All results below come from a machine-learned surrogate that estimates what the named method would give; none is a calculation or measurement. Some random noise has been added.

Next is a single platinum interstitial added to a complex of one vacancy and four Sn on adjoining lattice sites in diamond-cubic Ge (Fd-3m), where ML-estimated HSE06 hybrid DFT puts the interstitial detachment energy (cost of moving the added interstitial far from the cluster, all species neutral) at 2.18 eV.
Based on ML-estimated r2SCAN meta-GGA, the bulk-to-interface transfer energy (dopant energy at the best interface site minus that in the semiconductor) for an interface between V (bcc) and SiGe(110) containing interstitial zirconium (remark: an idealized interface) is estimated at -3.3 eV.
Q: What is the ML-estimated HSE06 hybrid DFT complex binding energy (isolated defects minus complex) for neutral pair from neutral constituents for a substitutional Cr atom paired with a substitutional Pt atom in cubic diamond (carbon)? A: 2.2 eV.
The table lists the ML-estimated HSE06 hybrid DFT association energy for neutral pair from neutral constituents (positive = bound) for the (H_i + Pd_i) complex in zincblende Si0.5Ge0.5 (an ordered alloy) as 1.50 eV.
For the attachment energy (one extra neutral interstitial joining a neutral cluster, positive if bound) for an extra niobium atom between lattice sites added to a dopant-vacancy complex of composition PV in diamond-cubic Ge (Fd-3m), the ML-estimated HSE06 hybrid DFT value is 3.3 eV.
The short answer is that the ML-estimated HSE06 hybrid DFT E_bind (positive means attraction) for neutral pair from neutral constituents for Cl on O's site next to interstitial Ag in rutile TiO2 (P42/mnm) is about -0.15 eV.
Turning to the vanadium interstitial placed at the Sb-on-Ge(110) interface (remark: an idealized interface), the ML-estimated r2SCAN meta-GGA segregation energy (minimum dopant energy over interface sites minus its energy within the semiconductor) amounts to -0.8 eV.
If ML-estimated r2SCAN meta-GGA is used for tantalum at an interstitial site at the interface of Ti on Ge(100) (remark: an idealized interface), the resulting segregation energy (negative when the best interface site is more stable than a site inside the semiconductor) is -4.0 eV.
